Task: estimate the ML-r²SCAN+rVV10 with HSE06 band edges result for Zn(0001) on LiF(001) (rock salt structure).
Answer: Schottky barrier to the conduction band 5.94 eV

Task: estimate the ML-r²SCAN and HSE06 result for CdFePdF6 (P-31c).
Answer: static dielectric constant 6.8